Within ML-r2SCAN+U, GaVWO6 (P-31c) is found to have a rate of change of the band gap with pressure of -9 meV/GPa.